Compound & Symmetry & Method & E$_f$ [eV per atom] \\
\hline
Ta$_{12}$Ti$_5$Al$_8$Ga$_3$B$_{29}$ & #123 & ML-r²SCAN & -0.69 \\
Y$_2$Mn$_2$CN$_2$ & #12 & ML-r²SCAN & -0.96 \\